Output of a DFT surrogate for possibly hypothetical materials:

We ran ML-r2SCAN+rVV10 on Os(0001) on top of molybdenum disilicide-type WSi₂(101) (remark: this method failed a lab check) and found that its work of separation is 4.6 J/m².
When Sr₁₆Cu₇FeO₂₈ (P4₂nm) (at 300 kelvin) is calculated with ML-r2SCAN+U, the κ_L (isotopically pure) is 3.2 W/(m·K).
When C₇H₃NO₄Pb (C2/c) is calculated with ML-r2SCAN+rVV10, the bulk modulus B_0 is 26 GPa.
When amorphous Sn₀.₄₁In₀.₂₅Ge₀.₂₄Zn₀.₁O₁.₇₇₅ is calculated with ML-r2SCAN+rVV10 (remark: a learned potential made the glass), the ρ is 6.1 g/cm^3.
We ran ML-r2SCAN meta-GGA on Al₁₅As₂N₉O₁₂ (Pmm2) and found that its mean linear CTE at 300 K is 3 ×10⁻⁶ K⁻¹.
We ran ML-r2SCAN+rVV10 on Cu₂CdSnTe₄(101) [I-42m]/LaOBr(001) [P4/nmm] (remark: this method failed a lab check) and found that its work of separation is 0.2 J/m².
When the N impurity in Cu at T = 850 K is calculated with ML-r2SCAN meta-GGA, the grain-boundary segregation free energy ΔG_seg is -0.6 eV.
When Mg5Ni3Bi4 (P-3m1) is calculated with ML-PBEsol + spin-orbit coupling, the ρ(300 K) is 32 μΩ-cm.
We ran ML-r2SCAN meta-GGA on amorphous Zn₀.₂₈Si₀.₂₈Sb₀.₂₄Te₀.₂ (remark: a learned potential made the glass) and found that its total dielectric constant (electronic + ionic) is 20.
We ran ML-r2SCAN+rVV10 on P-3m1 Ge2Sb2Te5(0001) on Pmn21 Ag3PSe4(010) (remark: this method failed a lab check) and found that its work of separation is 0.3 J/m².
We ran ML-r2SCAN+rVV10 on Ca2Cu3SnAuO8 (P1) and found that its estimated bandgap is 0.2 eV.
When Zr on Sc's site in Lu3ScO6 (R-3) is calculated with ML-r2SCAN with HSE06 band edges (remark: further charges may be stable), the (+1/0) defect level above the top of the valence band is 5.2 eV.
When Na(110) on top of zircon-type YVO₄(100) is calculated with ML-r2SCAN+rVV10 with HSE06 band edges, the electron Schottky barrier is 0.1 eV.
When the interface of GaSb₀.₆₈₇₅As₀.₃₁₂₅ with GaSb₀.₃₇₅As₀.₆₂₅, pseudomorphic on Al₀.₉₃₇₅Ga₀.₀₆₂₅As(001) is calculated with ML-HSE06 + spin-orbit coupling (remark: this method failed a lab check), the E_v(GaAs₀.₃₁₂₅Sb₀.₆₈₇₅) - E_v(GaAs₀.₆₂₅Sb₀.₃₇₅) is 0.3 eV.
We ran ML-r2SCAN meta-GGA on Cs2PbI4Cl2 (I4/mmm) and found that its estimated bandgap is 0.3 eV.
When amorphous Ge25As25Ga8Se42 is calculated with an ML model of a learned potential, the ρ is 4.6 g/cm^3.